Learned estimates of DFT results for possibly hypothetical materials (not first-principles results):

Formula	Method	Remark	Effective work function [eV]
CoNi/amorphous ZrO2	ML-r²SCAN	a learned potential made the glass; this method failed a lab check	4.39
largely disordered Lu3Pd/amorphous ZrO2	ML-r²SCAN	a learned potential made the glass; this method failed a lab check	3.51
crystalline Ta3W on amorphous Al2O3	ML-r²SCAN	a learned potential made the glass; this method failed a lab check	4.07
PdW/amorphous Al2O3	ML-r²SCAN	a learned potential made the glass; this method failed a lab check	4.53
largely disordered Zr3Rh/amorphous Al2O3	ML-r²SCAN	a learned potential made the glass; this method failed a lab check	3.62
crystalline Y on amorphous ZrO2	ML-r²SCAN	a learned potential made the glass; this method failed a lab check	3.51
TcZr/amorphous Al2O3	ML-r²SCAN	a learned potential made the glass; this method failed a lab check	3.74
Pt3W/amorphous HfO2	ML-r²SCAN	a learned potential made the glass; this method failed a lab check	4.69
Ru3Mo on amorphous ZrO2	ML-r²SCAN	a learned potential made the glass; this method failed a lab check	4.36
crystalline Mo3AlN4 on amorphous ZrO2	ML-r²SCAN	a learned potential made the glass; this method failed a lab check	3.73
Re3Mo/amorphous ZrO2, interfacial oxygen 4.5 nm⁻²	ML-r²SCAN	a learned potential made the glass; this method failed a lab check	4.44
crystalline Ti3MoN4/amorphous HfO2, interfacial oxygen 4.5 nm⁻²	ML-r²SCAN	a learned potential made the glass; this method failed a lab check	5.13
Mo3Ru/amorphous HfO2, interfacial oxygen 2 nm⁻²	ML-r²SCAN	a learned potential made the glass; this method failed a lab check	4.19
largely disordered Au3Ir on amorphous HfO2 with 7 O/nm² between them	ML-r²SCAN	a learned potential made the glass; this method failed a lab check	6.40
largely disordered YMo on amorphous HfO2	ML-r²SCAN	a learned potential made the glass; this method failed a lab check	3.37
CdPb/amorphous HfO2, interfacial oxygen 7 nm⁻²	ML-r²SCAN	a learned potential made the glass; this method failed a lab check	4.89